README: all listed values are machine-learned estimates of what the stated method would give and should not be cited as calculations or measurements. Some random noise has been added.

Our ML-predicted r2SCAN estimate of the relaxed work of separation for the TiN(001)/TiO2-ended SrTiO3(001) (cubic perovskite structure) interface with 5.3 Ti atoms per square nanometre (remark: not checked against measurements) is 1.18 J/m2.
Next is the Bi(0001)/Sc-ended aluminium diboride-type ScB2(0001) boundary decorated with 9.9e14 atoms/cm² of H (remark: not checked against measurements), where ML-predicted r2SCAN puts the separation energy per unit area (after relaxation, impurity kept on the side that minimizes the energy) at 0.4 J/m2.
With exchange and correlation described by ML-predicted r2SCAN+rVV10, the work of separation for the W(110)/niobium monoxide-type NbO(110) boundary decorated with a sheet density of 1.1e15 O atoms per cm² (remark: this method has passed no lab check, and failed one on pairs that react) is about 2.0 J/m².
With ML-predicted r2SCAN, the interfacial work of separation (both surfaces relaxed, impurity retained by the one that binds it more strongly) for Ni(111) bonded to Ta-ended tungsten carbide-type TaN(0001) with a sheet density of 3.0e14 Al atoms per cm² in between (remark: not checked against measurements) is 5.7 J/m2.
Using ML-predicted r2SCAN+rVV10, we find that the work of adhesion (energy per area to part the interface into relaxed surfaces, leaving the impurity where the energy is lower) for the Pt3Sn(111)/V-ended VB2(0001) (aluminium diboride structure) interface with S at an areal density of 6.0 nm^-2 (remark: this method has passed no lab check, and failed one on pairs that react) is about 1.5 J/m².
At the ML-predicted r2SCAN+rVV10 level, the work of adhesion (energy per area to part the interface into relaxed surfaces, leaving the impurity where the energy is lower) for Fe(110)/Co-ended CoSi(111) (FeSi structure) with 13.6 O atoms per square nanometre between film and substrate (remark: this method has passed no lab check, and failed one on pairs that react) is about 1.54 J/m2.
